Estimates, from a fitted model

# ML-estimated atomic volume [Å³]; ML-estimated elastic modulus [gigapascals]; ML-estimated thermal conductivity λ [W/(m K)]; ML-estimated Debye characteristic temperature [kelvins]; ML-estimated bulk modulus [GPa]
Mn12Ru3Si4Zr3 | 13.89 211 7.0 430 142
K18Zn3P4Cl6O19 | 19.15 39.5 0.92 290 32.5
cubic Gd2.92Nd0.08Ga5O12 (space group Ia-3d, cubic) | 11.89 217 5.9 510 172
Li7H6IN3O | 12.04 36.0 1.96 360 21.4
YbHZn | 16.26 74 22.2 260 50
Ba2AgNi3O6 | 14.25 97 1.91 290 93
RbKH12Se3C4 | 14.13 13.1 1.42 200 10.2
monoclinic Ba7In2S6F8 (space group C2/m, monoclinic) | 22.4 69 1.35 260 54
H7AuC6NF3O | 10.87 12.7 1.58 200 11.2
LuVB4 | 9.62 458 18.2 780 222
Ge5Al2Sb6 | 26.2 72 5.1 260 48.2
MgSbH5O5 | 10.31 43.5 1.31 340 29.7
SrYB5O10 | 10.52 143 3.60 610 105
monoclinic MgCdSe2O6 (space group P21/c, monoclinic) | 13.67 79 1.83 350 58
Ga4Na4S14Sn3 | 25.0 30.0 1.47 220 23.7
K3VSe4 | 31.2 17.2 0.87 160 17.7
Zn0.7Cu0.3CrFeO4 | 10.48 177 6.1 530 177
Cu2Mn3 | 13.37 145 28.0 380 100
tetragonal Tl2PdBr4 (space group P4/mmm, tetragonal) | 34.3 16.7 0.69 110 13.7
La2CoIr0.8Ti0.2O6 | 12.33 122 2.39 340 159
AgCoF2O4P | 12.21 72 2.46 320 64